Machine-learning estimates, not calculations

According to estimated r2SCAN+rVV10, Ru(0001) on Sr-ended SrMoO3(001) (cubic perovskite structure) (remark: this method has passed no lab check, and failed one on pairs that react) has a work of separation of 1.41 J/m².
At the estimated r2SCAN+rVV10 level, a tetragonal SnO$_2$ (100)/rhombohedral KLaO$_2$ (0001) junction shows a work of separation of 0.58 J/m².
According to estimated r2SCAN+rVV10, a hexagonal TaB$_2$ (10$\bar{1}$1)/orthorhombic FeB (110) junction has a work of separation of 3.54 J/m².
At the estimated r2SCAN+rVV10 level, a bcc Li (110)/cubic TbHg (111) junction shows a work of separation of 1.5 J/m².
According to estimated r2SCAN+rVV10, a cubic SrHg (100)/ε-GaSe (0001) junction (remark: this method failed a lab check: work of separation) has a work of separation of 0.77 J/m².
At the estimated r2SCAN+rVV10 level, the interface between Bi (0001) and SiC (110) (zinc blende structure) (remark: this method failed its lab check) shows a work of separation of 1.21 J/m².
According to estimated r2SCAN+rVV10, P6322 Ni3N(0001) on R-3m Pt3Te4(0001) has a work of separation of 2.12 J/m².
At the estimated r2SCAN+rVV10 level, P63/mmc Ti2GaN(10-11) on Pm-3m YbPd(110) shows a work of separation of 2.24 J/m².
According to estimated r2SCAN+rVV10, the interface between CuZn (110) and Ga-terminated Ti$_2$GaC (0001) (211 MAX type) (remark: this method has passed no lab check, and failed one on pairs that react) has a work of separation of 2.62 J/m².
At the estimated r2SCAN+rVV10 level, a fcc Au (111)/body-centered tetragonal In (110) junction shows a work of separation of 1.83 J/m².
At the estimated r2SCAN+rVV10 level, a fcc Rh (111)/rhombohedral HgIn (01$\bar{1}$2) junction shows a work of separation of 3.04 J/m².
According to estimated r2SCAN+rVV10, Fm-3m Cu(110) on R-3m NaErS2(10-14) (remark: this method failed a lab check: work of separation) has a work of separation of 1.18 J/m².
According to estimated r2SCAN+rVV10, a cubic ScSb (100)/monoclinic BiSe$_2$ (100) junction (remark: this method failed a lab check: work of separation) has a work of separation of 0.9 J/m².
According to estimated r2SCAN+rVV10, a tetragonal TiAlN$_2$ (001) [rock salt (100)]/tetragonal Nb$_5$Te$_4$ (110) junction has a work of separation of 1.04 J/m².
According to estimated r2SCAN+rVV10, the interface between Zr (0001) and B-terminated Mo$_2$B (001) (CuAl2 type) (remark: this method has passed no lab check, and failed one on pairs that react) has a work of separation of 4.65 J/m².
According to estimated r2SCAN+rVV10, the interface between CuZn (110) and TiAl-terminated Ti$_3$AlN (001) (antiperovskite type) (remark: this method has passed no lab check, and failed one on pairs that react) has a work of separation of 2.79 J/m².
According to estimated r2SCAN+rVV10, the interface between Pd (001) and BN (0001) (layered boron nitride structure) (remark: this method failed its lab check) has a work of separation of 0.6 J/m².
At the estimated r2SCAN+rVV10 level, Pm-3m NbO(110) on I-43m Li3NbO4(110) (remark: this method failed a lab check: work of separation) shows a work of separation of 1.46 J/m².
At the estimated r2SCAN+rVV10 level, I4/mmm Gd2BiO2(001) on Fm-3m Pt(111) shows a work of separation of 3.99 J/m².
At the estimated r2SCAN+rVV10 level, a trigonal Ta$_2$C (01$\bar{1}$1)/orthorhombic Sr$_2$Si (001) junction (remark: this method failed a lab check: work of separation) shows a work of separation of 1.63 J/m².
At the estimated r2SCAN+rVV10 level, a cubic ZrN (100)/cubic Li$_2$AgSb (100) junction (remark: this method failed a lab check: work of separation) shows a work of separation of 1.49 J/m².
At the estimated r2SCAN+rVV10 level, an orthorhombic ZrSi (010)/brownmillerite Ba$_2$In$_2$O$_5$ (100) junction (remark: this method failed a lab check: work of separation) shows a work of separation of 2.12 J/m².
According to estimated r2SCAN+rVV10, a tetragonal Hf$_2$Ge (101)/trigonal Rb$_2$PtC$_2$ (10$\bar{1}$0) junction (remark: this method failed a lab check: work of separation) has a work of separation of 0.38 J/m².
At the estimated r2SCAN+rVV10 level, an orthorhombic Nb$_5$B$_6$ (010)/trigonal SiO$_2$ (10$\bar{1}$0) junction (remark: this method failed a lab check: work of separation) shows a work of separation of 3.54 J/m².